Estimates, from a fitted model

ML-estimated energy gap [eV]
Sn0.08Pb0.9Se0.92O0.1 = 0.28
KNa2NbS4 = 3.0
Cr4Fe6Co3S18 = 0.56
Sc1.2La1.8Yb5O12 = 4.2
Sr0.06Al0.94N = 5.4
SrMnF9 = 2.8
S0.61Se1.39Sn = 1.4
CsZnAs = 1.2
Na2Se0.1S0.9 = 2.4
Dy4SnIr4O16 = 0.46
SnB3Br11 = 3.6
Ba0.2LiGa5Sr3.8Se12 = 2.7
In2NdP3O12 = 4.6
Al0.88In0.12P = 2.4
Zn0.54Sr0.46O = 4.0
Gd3Cd0.005Mg0.495SiS7 = 2.8
Cd3AsSe3.92Te0.08Br = 2.2
KCe0.25As0.75SiS4 = 2.2
Cr2Mo0.4W0.6O6 = 1.7
KDySe2 = 3.1
Sr3In3B2P7 = 1.5
Na2SrSn0.95Ge0.05S4 = 3.2
GdCo0.95Ca0.05O2.968 = 1.4
LiGaSe0.16S1.84 = 3.8
Eu0.6Ba0.4Te = 2.1
K2CuSb0.3P0.7S3 = 2.3
Eu0.1Sr0.9P2 = 1.2
Ge0.5Pb0.5Se2 = 1.4
Ba2SiTe2Zn2 = 1.4
Ge2S0.9O0.1 = 1.3
K0.98Cs0.02GeI3 (space group R3m) = 1.8
Sr3V1.7P0.3O8 = 3.7